ordered Mg0.5Zn0.5HfRh2 (space group No. 166), (01-18) surface | ML-DFT-r2SCAN | work function: 4.33 eV
Ca2AlSb4 (space group No. 115) | ML-r2SCAN+rVV10 | predicted band gap: 0.00 eV
BiScS3 (space group No. 11), Pb-on-Bi substitution (PbBi), in the growth regime where the defect forms most readily | ML-r2SCAN+rVV10 with HSE06 band edges (remark: further charges may be stable) | formation energy with Fermi level in mid gap: 0.15 eV
GaZr3N5 (space group No. 36) | ML-DFT-r2SCAN | formation energy: -1.48 eV/atom
Ca2MnFe3 (space group R-3m) | ML-DFT-r2SCAN | bulk modulus: 58 GPa
IrZrInC (space group R3m) | ML-DFT-r2SCAN | predicted band gap: 0.00 eV
I-42d ZnSiAs2(100)/F-43m GaN(110) | ML-r2SCAN+rVV10 with HSE06 band edges | valence offset (film less substrate): 1.70 eV
ordered In0.5GaAl0.5O3 (space group No. 15), H interstitial (H_{i}) | an ML model of the study of a defect (r2SCAN, against HSE06's band edges) (remark: further charges may be stable) | defect's formation energy in mid-gap, under the growth that favours it: 0.07 eV
Th (space group No. 194), dilute limit of Sb doping | ML-r2SCAN+rVV10 | heat of solution from its element: -1.45 eV
P63/mmc Hf3Al3C5(0001)/P4/nmm NdOBr(001) | ML-r2SCAN+rVV10 with HSE06 band edges (remark: this method failed a lab check; 4f levels left out) | electron barrier: 0.94 eV
NdNiP2 (space group No. 119), (103) surface | ML-DFT-r2SCAN | adsorption energy of H by r2SCAN: -0.43 eV
MnSe2P9 (space group No. 123) | ML-DFT-r2SCAN | plasma frequency: 2.99 eV
TlBa2TaO6 (space group R-3), (11-20) surface | ML-DFT-r2SCAN | ionization energy: 6.08 eV
Ag, dilute limit of Sn doping | ML-DFT-r2SCAN | heat of solution from its element: 0.04 eV
Ag(111)/anti-CdI2-type Ta2C(01−12) interface | ML-r2SCAN+rVV10 (remark: this method failed a lab check) | work of separation: 2.64 J/m²
BaYCuSeS2 (space group No. 63), neutral S vacancy defect (VS), S-rich limit | ML-r2SCAN+rVV10 | formation energy: 4.27 eV